Values estimated by a neural network for real and hypothetical materials (not calculations):

We ran ML-DFT-r2SCAN on Rb2SrSnS4 in I-42m, tetragonal and found that its reflectance R (hν < E_g) is 0.107. When FrAtBr2 in R-3m, rhombohedral is calculated with ML-DFT-HSE06, the reflectance R (hν < E_g) is 0.093. When K2GaSe4 in C2/m is calculated with ML-DFT-HSE06, the reflectance R (hν < E_g) is 0.126. When Zn2InRuBr6 in R3, rhombohedral is calculated with ML-DFT-HSE06, the reflectance R (hν < E_g) is 0.131.